## WBS₄ [P2₁]
ML-HSE06 results
estimated band gap: 2.2 eV

## CuWO₃F₂ [P2₁/m]
ML-PBEsol+U results
remark: without LO-TO splitting
top zone-centre optical mode: 991 cm^-1

## Hf₂Ga₃ contact to SiGe(001)
ML-r²SCAN with HSE06 band edges results
remark: this method failed a lab check
n-type barrier height: 0.5 eV

## P6/mmm HfB2(10-11) on Cmc21 Si2N2O(110)
ML-r²SCAN+rVV10 with HSE06 band edges results
remark: this method failed a lab check
n-type barrier height: 3.6 eV

## ordered Ca₁.₅Sr₃.₅Zn₂ [C2/m]
ML-r²SCAN results
plasma frequency: 2.2 eV

## interface between Cu₃Au(111) and ZrO₂(1̄11) (baddeleyite structure)
ML-r²SCAN+rVV10 with HSE06 band edges results
n-type barrier height: 1.6 eV

## TaSi₂ contact to diamond(110)
ML-r²SCAN results
γ_int: 4.2 J/m2

## ordered Mg₀.₅Cd₀.₅Sb₂.₅As₁.₅ [P1]
ML-r²SCAN+rVV10 results
m_e*: 0.20 m_e

## GaMoO₃ [P6₃/mmc]
ML-r²SCAN results
estimated band gap: 0.6 eV

## CoPd₄Zn₅ [P4/mmm]
ML-r²SCAN results
shear modulus G: 58 GPa

## Ba₄AgGa [P4/mmm]
ML-r²SCAN+rVV10 results
shear modulus G: 10 GPa

## ScGa on InGaAs2(001)
ML-r²SCAN results
γ_int: -0.5 J/m2

## TiNi₄ [I4/m], one nickel and one titanium atom with their lattice sites swapped, charge: 0
ML-r²SCAN results
E_f (close antisite pair): 1.2 eV

## crystalline NiW gate electrode on Al₂O₃, interfacial oxygen 2 nm⁻²
ML-r²SCAN results
remark: a learned potential made the glass; this method failed a lab check
effective metal work function: 4.5 eV

## interface between Zr(0001) and PbF₂(111) (fluorite type)
ML-r²SCAN+rVV10 with HSE06 band edges results
n-type barrier height: 2.0 eV

## Sb₂Se₃(100)/TiN(100) stack
ML-r²SCAN+rVV10 results
remark: this method failed a lab check
W_sep: 0.7 J/m2